Machine-learning estimates for materials that may not exist (not calculations).

When Y2ZrO5 in Cmcm is calculated with ML-DFT (r2SCAN), the electron Frohlich coupling is 2.09.
When Y2Er4S6O3 in P6_3mc is calculated with ML-DFT (r2SCAN), the electron Frohlich coupling is 2.59.
When GdBTeBrCl3 in Pnma is calculated with ML-r2SCAN+rVV10 and r2SCAN, the electron Frohlich coupling is 9.4.
When YAlInHg2BS8 in Imma is calculated with ML-DFT (r2SCAN), the electron Frohlich coupling is 0.98.
We ran ML-DFT (r2SCAN) on SnVSbO6 in P42nm and found that its electron Frohlich coupling is 1.11.
When Ga8Sb3P4N in C2/c is calculated with ML-r2SCAN+rVV10 and r2SCAN, the electron Frohlich coupling is 0.121.
When Cu4SnP10 in R3m is calculated with ML-DFT (r2SCAN), the electron Frohlich coupling is 0.093.
When BaSc2S4 in Pnma is calculated with ML-DFT (r2SCAN), the electron Frohlich coupling is 1.40.
When SrZn(CN2)2 in Pbca is calculated with ML-DFT (r2SCAN), the electron Frohlich coupling is 3.14.
When Be2GaPN4 in I-42m is calculated with ML-DFT (r2SCAN), the electron Frohlich coupling is 0.84.
We ran ML-r2SCAN+rVV10 and r2SCAN on K2Li2TiS4 in P4_2/mcm and found that its electron Frohlich coupling is 4.0.
We ran ML-DFT (r2SCAN) on Na3SnF7 in Cm and found that its electron Frohlich coupling is 5.5.
We ran ML-DFT (r2SCAN) on Nb6CoRhO18 in Pnma and found that its electron Frohlich coupling is 2.70.
We ran ML-r2SCAN+rVV10 and r2SCAN on CaAs2F12 in P-1 and found that its electron Frohlich coupling is 4.8.
We ran ML-DFT (r2SCAN) on Cd5(BO3)3Cl in Cm and found that its electron Frohlich coupling is 2.41.
When Rb3Ca3PbF11 in R3m is calculated with ML-DFT (r2SCAN), the electron Frohlich coupling is 8.6.
When MgZn3Se4 in I-42m is calculated with ML-DFT (r2SCAN), the electron Frohlich coupling is 0.47.
When C14H13N3O in R-3 is calculated with ML-DFT (r2SCAN), the electron Frohlich coupling is 3.41.
When KSH in P2_1/m is calculated with ML-DFT (r2SCAN), the electron Frohlich coupling is 2.98.
We ran ML-r2SCAN+rVV10 and r2SCAN on Sr3Sn2P4 in C2/c and found that its electron Frohlich coupling is 0.79.
When BaC2 in Pmm2 is calculated with ML-DFT (r2SCAN), the electron Frohlich coupling is 3.03.
We ran ML-DFT (r2SCAN) on LaLi5F8 in I-4m2 and found that its electron Frohlich coupling is 18.2.
When K2GeCl4 in P4_2 is calculated with ML-r2SCAN+rVV10 and r2SCAN, the electron Frohlich coupling is 5.9.
When C8H5KO4 in Pca2_1 is calculated with ML-r2SCAN+rVV10 and r2SCAN, the electron Frohlich coupling is 6.1.